Calculated results with some random noise added

Crystal & Space group & Case & Theory & Remark & Result \\
\hline
carbon & #227 & B-vacancy complex (B_C–V_C) & approximate HSE06 & - & association energy for neutral defects (positive means attraction) 2.96 eV \\
Al2O3 & C2/m & N migration by the interstitial mechanism, θ-phase, charge -3 & approximate r²SCAN & - & E_mig along [0 1 0] 1.48 eV \\
β-trisilicon tetranitride & - & migration of the Ar interstitial, q = 0 & approximate r²SCAN & - & E_mig along [0 0 1] 0.18 eV \\
cubic yttrium sesquioxide & - & Ca–Hf complex (Ca_Y–Hf_Y) & approximate HSE06 & the host may rearrange around Ca_Y(+1) & association energy for Fermi level at the host's own trapped hole's level (positive means attraction) 0.08 eV \\